Within ML-r²SCAN with HSE06 band edges, the interface between YIn3 and O-terminated diamond(111) (remark: this method failed a lab check) is found to have an electron barrier of 4.43 eV.

Zr5Ge3 on c-BN(001) was studied in ML-r²SCAN with HSE06 band edges (remark: this method failed a lab check), where its electron barrier equals 3.18 eV.

the interface between ZrVSi and AlP(001) was studied in ML-r²SCAN with HSE06 band edges (remark: this method failed a lab check), where its electron barrier equals 0.50 eV.

V3Pd on ZnSe(110) was studied in ML-r²SCAN with HSE06 band edges (remark: this method failed a lab check), where its electron barrier equals 0.76 eV.

Within ML-r²SCAN with HSE06 band edges, the interface between PdBi2 and AlGaAs2(110) (remark: this method failed a lab check) is found to have an electron barrier of 1.00 eV.

the interface between TaPt2 and InAlAs2(001) was studied in ML-r²SCAN with HSE06 band edges (remark: this method failed a lab check), where its electron barrier equals 0.61 eV.

the interface between Sr and ZnO(0001) was studied in ML-r²SCAN with HSE06 band edges (remark: this method failed a lab check), where its electron barrier equals -0.49 eV.

the interface between LaSi and 4H-SiC(0001) was studied in ML-r²SCAN with HSE06 band edges (remark: this method failed a lab check), where its electron barrier equals 0.98 eV.

the interface between Ag3In and Ga2AsSb(001) was studied in ML-r²SCAN with HSE06 band edges (remark: this method failed a lab check), where its electron barrier equals 0.21 eV.

the interface between MnCu2Al and 3C-SiC(100) was studied in ML-r²SCAN with HSE06 band edges (remark: this method failed a lab check), where its electron barrier equals 0.38 eV.

the interface between RhSi and 3C-SiC(100) was studied in ML-r²SCAN with HSE06 band edges (remark: this method failed a lab check), where its electron barrier equals 0.56 eV.

the interface between RuGa and ZnO(10-10) was studied in ML-r²SCAN with HSE06 band edges (remark: this method failed a lab check), where its electron barrier equals -0.02 eV.

Within ML-r²SCAN with HSE06 band edges, the interface between Ti3Pd5 and 4H-SiC(000-1) (remark: this method failed a lab check) is found to have an electron barrier of 1.39 eV.

Within ML-r²SCAN with HSE06 band edges, the interface between VPd3 and Si(110) (remark: this method failed a lab check) is found to have an electron barrier of 0.63 eV.

the interface between Gd3Si5 and c-BN(001) was studied in ML-r²SCAN with HSE06 band edges (remark: this method failed a lab check; 4f levels left out), where its electron barrier equals 3.37 eV.

the interface between YPd3 and ZnSe(001) was studied in ML-r²SCAN with HSE06 band edges (remark: this method failed a lab check), where its electron barrier equals 0.72 eV.

the interface between HfGa3 and AlGaAs2(001) was studied in ML-r²SCAN with HSE06 band edges (remark: this method failed a lab check), where its electron barrier equals 0.85 eV.

ScNi5 on AlGaN2(0001) was studied in ML-r²SCAN with HSE06 band edges (remark: this method failed a lab check), where its electron barrier equals 2.14 eV.

the interface between IrSi and 6H-SiC(000-1) was studied in ML-r²SCAN with HSE06 band edges (remark: this method failed a lab check), where its electron barrier equals 1.35 eV.

Within ML-r²SCAN with HSE06 band edges, the interface between PtAl2 and AlGaN2(10-10) (remark: this method failed a lab check) is found to have an electron barrier of 1.92 eV.

Within ML-r²SCAN with HSE06 band edges, the interface between MgIn and AlSb(110) (remark: this method failed a lab check) is found to have an electron barrier of 0.95 eV.

LaSi on c-BN(110) was studied in ML-r²SCAN with HSE06 band edges (remark: this method failed a lab check), where its electron barrier equals 2.27 eV.

the interface between Y5Ge3 and Si(110), with segregated Sc was studied in ML-r²SCAN with HSE06 band edges (remark: this method failed a lab check), where its electron barrier equals 0.26 eV.

Within ML-r²SCAN with HSE06 band edges, LaIr2 on ZnTe(001) (remark: this method failed a lab check) is found to have an electron barrier of 0.82 eV.

the interface between TaIr and 6H-SiC(000-1) was studied in ML-r²SCAN with HSE06 band edges (remark: this method failed a lab check), where its electron barrier equals 0.87 eV.

Ta3B4 on AlN(10-10) was studied in ML-r²SCAN with HSE06 band edges (remark: this method failed a lab check), where its electron barrier equals 2.59 eV.

Within ML-r²SCAN with HSE06 band edges, the interface between Zr5Ge3 and GaN(10-10) (remark: this method failed a lab check) is found to have an electron barrier of 0.81 eV.

the interface between HfPd3 and BeTe(110) was studied in ML-r²SCAN with HSE06 band edges (remark: this method failed a lab check), where its electron barrier equals 1.72 eV.

Within ML-r²SCAN with HSE06 band edges, the interface between Nb3Pt and InAlAs2(001) (remark: this method failed a lab check) is found to have an electron barrier of 0.56 eV.

the interface between TiGa3 and ZnS(001) was studied in ML-r²SCAN with HSE06 band edges (remark: this method failed a lab check), where its electron barrier equals 1.10 eV.

the interface between Yb3Ge5 and AlGaN2(0001) was studied in ML-r²SCAN with HSE06 band edges (remark: this method failed a lab check), where its electron barrier equals 1.62 eV.

the interface between HfRh3 and GaN(0001) was studied in ML-r²SCAN with HSE06 band edges (remark: this method failed a lab check), where its electron barrier equals 1.36 eV.